Rough figures, taken from calculations and perturbed at random.

For the energy barrier for three-dimensional migration of B interstitial migration in indium phosphide (F-43m, zinc-blende, charge state +3) (remark: The lowest form's or the saddle's largest moves, in the smaller cell and then in HSE06, add up to over 0.8 Å, so HSE06's value is less sure), approximate r2SCAN meta-GGA yields about 1.3 eV.
For the energy barrier for three-dimensional migration of Si-vacancy-assisted migration of Si-site As in silicon (Fd-3m, diamond-cubic, charge state 0, unpaired electrons: 1), approximate r2SCAN meta-GGA yields about 0.6 eV.
Density functional theory with approximate r2SCAN meta-GGA puts the energy barrier for three-dimensional migration for Zr-vacancy-assisted migration of Zr-site Mo in zirconium nitride (Fm-3m, rock-salt) (remark: The lowest form has the vacancy as far from the guest as the definition allows, so they may repel, and be kept together only by the definition) at about 3.8 eV.
Based on approximate r2SCAN meta-GGA, the 2D migration barrier in the (0 0 1) plane for He interstitial migration in tin monoxide (P4/nmm, tetragonal, charge state 0) is estimated at about 0.2 eV.
The energy barrier for three-dimensional migration that approximate r2SCAN meta-GGA assigns to O-vacancy-assisted migration of O-site C in strontium titanate (I4/mcm, tetragonal, charge state 0) is about 2.19 eV.
According to approximate r2SCAN meta-GGA, the energy barrier for migration along [1 1 0] for Si-vacancy-assisted migration of Si-site B in titanium disilicide (Fddd, C54) equals 1.36 eV.
With approximate r2SCAN meta-GGA, the 2D migration barrier in the (0 0 1) plane for Zn migration by the interstitial mechanism in LiTaO3 (R3c, rhombohedral, charge +2) is about 2.2 eV.
If approximate HSE06 hybrid DFT is used for Zn migration by the vacancy mechanism in Al2O3 (R-3c, corundum, on Al's site, paired with a vacancy of Al, charge -4) (remark: The guest and the vacancy have formal charges of one sign, so they may repel, and be kept together only by the definition), the resulting energy barrier for migration along [1 2 -1] is about 2.33 eV.
Next is Ti-vacancy-assisted migration of Ti-site Mn in titanium nitride (Fm-3m, rock-salt), where approximate r2SCAN meta-GGA puts the energy barrier for three-dimensional migration at about 2.94 eV.
With the approximate r2SCAN meta-GGA functional, the 2D migration barrier in the (0 0 1) plane for Si-vacancy-assisted migration of Si-site Al in silicon carbide (P6_3mc, 4H, charge state -1, unpaired electrons: 2) works out to 4.56 eV.
At the approximate r2SCAN meta-GGA level, the energy barrier for three-dimensional migration for Mn interstitial migration in zinc telluride (F-43m, zinc-blende, charge state +1, unpaired electrons: 4) is 0.30 eV.
Within approximate r2SCAN meta-GGA, the energy barrier for three-dimensional migration for Mn interstitial migration in silicon carbide (F-43m, 3C, charge state +2, unpaired electrons: 5) comes to about 3.10 eV.
The table lists the approximate r2SCAN meta-GGA energy barrier for migration along [1 -1 0] for N interstitial migration in HZO (Pc, ordered ferroelectric, charge state +3) as 0.93 eV.
At the approximate r2SCAN meta-GGA level, the energy barrier for three-dimensional migration for Li migration by the interstitial mechanism in GaP (F-43m, zinc-blende, charge +1) is about 0.7 eV.
Our approximate r2SCAN meta-GGA estimate of the energy barrier for three-dimensional migration for In migration by the vacancy mechanism in W (Im-3m, bcc, on W's site, paired with a vacancy of W) is 2.06 eV.
